Machine-learning estimates.

Calculations on La at infinite dilution in carbon (C) [P63/mmc, #194] with ML-r2SCAN+rVV10 yield a heat of solution from its element of 6.91 eV. With ML-r2SCAN+rVV10, we obtain for NbBrO2F6 [P2/c, #13] a hole mass of 12.1 m_e. Calculations on a (010)-oriented Co3ReO8 surface [P1, #1] with ML-r²SCAN yield an adsorption energy of F by r2SCAN of 0.85 eV. With ML-HSE06, we obtain for melt-quenched amorphous SiSrOxNy (Si:Sr = 68:32, O:N = 80:20) (remark: a learned potential made the glass) a predicted gap with tail states of 4.42 eV. With ML-r²SCAN, we obtain for Rb2Mg(O2)4 [P-1, #2] a hole mass of 6.6 m_e. With ML-r2SCAN+rVV10, we obtain for ordered AuSb0.5As1.5 [Pma2, #28] a predicted band gap of 0.00 eV. With ML-r²SCAN, we obtain for the ZnS (001)–ScGa interface an interface energy of -1.15 J/m². Calculations on AgAuCl2 [C2/c, #15] with ML-HSEsol (remark: without LO-TO splitting) yield a highest zone-center phonon frequency of 325 cm-1. Calculations on a TaSe2 contact to 1L-PtS2 with ML-r2SCAN+rVV10 yield a unrelaxed work of separation of 0.30 J/m². With ML-HSE06, we obtain for a (211)-oriented Mg4Al6O13 surface [I-43m, #217] (from the bulk band edges) an ionization energy of 8.03 eV. Calculations on BiIrSe4 [C2/c, #15] with ML-r2SCAN+rVV10 yield a predicted band gap of 0.22 eV. With ML-r2SCAN+rVV10, we obtain for a-Te0.47Ge0.31Si0.22 (remark: a learned potential made the glass) a Young's modulus of 30.9 GPa. Calculations on a Sn (100) contact to 1L-PtS2 with ML-r2SCAN+rVV10 yield a unrelaxed work of separation of 0.49 J/m². With ML-r²SCAN, we obtain for the GaN (000-1)–Co interface an interface energy of 2.75 J/m². With ML-r2SCAN+D3, we obtain for a-Ga0.33As0.23Se0.23Si0.21 (remark: a learned potential made the glass) a formation energy of -0.31 eV/atom. Calculations on LiB22N22 [P-1, #2] with ML-r2SCAN+rVV10 yield a formation energy of -1.36 eV/atom.